Approximate values: calculated results with some random noise added.

If approximate r2SCAN is used for a defect pair of a Mg-for-Si substitution and a P-for-Si substitution in α-quartz SiO2, the resulting acceptor level (0/−1) above E_v is about 1.82 eV.
Approximate HSE06 puts the donor level (+1/0) above E_v for a defect pair of a Cl-for-C substitution and the Si vacancy in 4H-SiC (#186) at 1.86 eV.
Approximate r2SCAN predicts the transition level (+2/0) above E_v for a defect pair of a Ge-for-Al substitution and an interstitial H atom in w-AlN to be about 1.5 eV.
Within approximate PBE0, the acceptor level (0/−1) above E_v for a defect pair of the Al vacancy and an interstitial H atom in theta-Al2O3 (#12) comes to about 1.2 eV.
Approximate r2SCAN acceptor level (0/−1) above E_v for a defect pair of a Cu-for-Ga substitution and an In-for-Ga substitution in zinc-blende GaAs: about -0.4 eV.
With exchange and correlation described by approximate PBE0, the transition level (−2/−4) above E_v for a defect pair of a Mg-for-Hf substitution and a Sr-for-Hf substitution in polar orthorhombic HfO2 (#29) (remark: the host may rearrange around Mg_Hf–Sr_Hf(-2)) is 2.5 eV.
Approximate HSE06 donor level (+1/0) above E_v for a defect pair of a Cl-for-O substitution and a N-for-O substitution in α-Al2O3: 2.25 eV.
Using approximate HSE06, we find that the double donor level (+2/+1) above E_v for a defect pair of a B-for-C substitution and a Cl-for-C substitution in 4H-SiC (#186) is 2.0 eV.
The value we adopt for the approximate r2SCAN transition level (+4/+2) above E_v of C on O's site next to Ca on Zr's site in monoclinic ZrO2 (P21/c) (remark: the host may rearrange around C_O–Ca_Zr(+2)) is about 2.3 eV.
